{"compound": "melt-quenched amorphous Ge0.78Ti0.22O2", "method": "ML-r²SCAN", "remark": "a learned potential made the glass", "estimated energy gap including band tails [eV]": 3.57}
{"compound": "melt-quenched amorphous Ge0.19Si0.13Se0.68", "method": "ML-HSE06", "remark": "a learned potential made the glass", "estimated energy gap excluding band tails [eV]": 2.47}
{"compound": "melt-quenched amorphous silicon strontium lanthanum oxynitride (Sr/(Si+Sr+La) = 0.28, La/(Si+Sr+La) = 0.22, N/(N+O) = 0.39)", "method": "ML-r²SCAN", "remark": "a learned potential made the glass", "estimated energy gap including band tails [eV]": 2.91}
{"compound": "melt-quenched amorphous aluminum tantalum oxynitride (Ta/(Al+Ta) = 0.24, N/(N+O) = 0.14)", "method": "ML-HSE06", "remark": "a learned potential made the glass", "estimated energy gap including band tails [eV]": 4.18}
{"compound": "melt-quenched amorphous Ga0.06Si0.49Te0.11Se0.34", "method": "ML-r2SCAN+D3", "remark": "a learned potential made the glass", "estimated energy gap excluding band tails [eV]": 1.65}
{"compound": "melt-quenched amorphous Si0.49Y0.38Ta0.13O1.875", "method": "ML-r²SCAN", "remark": "a learned potential made the glass", "estimated energy gap including band tails [eV]": 4.23}
{"compound": "melt-quenched amorphous yttrium silicon oxynitride (Si/(Y+Si) = 0.33, N/(N+O) = 0.4)", "method": "ML-r²SCAN", "remark": "a learned potential made the glass", "estimated energy gap including band tails [eV]": 3.08}
{"compound": "amorphous As41Mg28Ta18Sr13 oxide", "method": "ML-r²SCAN", "remark": "a learned potential made the glass", "estimated energy gap including band tails [eV]": 3.75}
{"compound": "melt-quenched amorphous Si0.45Al0.34Sc0.21O1.725", "method": "ML-r²SCAN", "remark": "a learned potential made the glass", "estimated energy gap including band tails [eV]": 4.29}
{"compound": "melt-quenched amorphous Ge0.55Si0.24Se0.21", "method": "ML-HSE06", "remark": "a learned potential made the glass", "estimated energy gap excluding band tails [eV]": 1.69}
{"compound": "amorphous Al55Sb43Ti2 oxynitride with 37% N", "method": "ML-HSE06", "remark": "a learned potential made the glass", "estimated energy gap including band tails [eV]": 2.93}
{"compound": "melt-quenched amorphous Sc0.33Ta0.29Al0.25Ti0.13O1.855", "method": "ML-r²SCAN", "remark": "a learned potential made the glass", "estimated energy gap including band tails [eV]": 3.43}
{"compound": "amorphous Si62La30Ti8 oxynitride with 33% N", "method": "ML-r²SCAN", "remark": "a learned potential made the glass", "estimated energy gap including band tails [eV]": 2.49}
{"compound": "melt-quenched amorphous Ga0.39Sc0.37Y0.24O1.5", "method": "ML-r²SCAN", "remark": "a learned potential made the glass", "estimated energy gap including band tails [eV]": 3.82}
{"compound": "amorphous Sr46Si31Al23 oxide", "method": "ML-HSE06", "remark": "a learned potential made the glass", "estimated energy gap including band tails [eV]": 5.13}
{"compound": "melt-quenched amorphous silicon magnesium yttrium oxynitride (Mg/(Si+Mg+Y) = 0.17, Y/(Si+Mg+Y) = 0.04, N/(N+O) = 0.08)", "method": "ML-r²SCAN", "remark": "a learned potential made the glass", "estimated energy gap including band tails [eV]": 4.02}
{"compound": "melt-quenched amorphous aluminum silicon potassium oxynitride (Si/(Al+Si+K) = 0.37, K/(Al+Si+K) = 0.08, N/(N+O) = 0.1)", "method": "ML-HSE06", "remark": "a learned potential made the glass", "estimated energy gap including band tails [eV]": 4.66}
{"compound": "melt-quenched amorphous silicon lanthanum titanium oxynitride (La/(Si+La+Ti) = 0.4, Ti/(Si+La+Ti) = 0.08, N/(N+O) = 0.22)", "method": "ML-HSE06", "remark": "a learned potential made the glass", "estimated energy gap including band tails [eV]": 3.88}
{"compound": "melt-quenched amorphous As0.25Te0.17Se0.58", "method": "ML-r2SCAN+D3", "remark": "a learned potential made the glass", "estimated energy gap excluding band tails [eV]": 1.38}
{"compound": "melt-quenched amorphous Ta0.58La0.42O2.08", "method": "ML-HSE06", "remark": "a learned potential made the glass", "estimated energy gap including band tails [eV]": 4.95}
{"compound": "amorphous Ge12Ga25S45Te18", "method": "ML-HSE06", "remark": "a learned potential made the glass", "estimated energy gap excluding band tails [eV]": 2.09}
{"compound": "melt-quenched amorphous silicon tantalum oxynitride (Ta/(Si+Ta) = 0.16, N/(N+O) = 0.05)", "method": "ML-r²SCAN", "remark": "a learned potential made the glass", "estimated energy gap including band tails [eV]": 3.31}
{"compound": "melt-quenched amorphous Al0.69Sr0.2Si0.11O1.455", "method": "ML-HSE06", "remark": "a learned potential made the glass", "estimated energy gap including band tails [eV]": 5.15}
{"compound": "melt-quenched amorphous Ga0.15Ge0.17As0.25Te0.34Se0.09", "method": "ML-r2SCAN+D3", "remark": "a learned potential made the glass", "estimated energy gap excluding band tails [eV]": 1.20}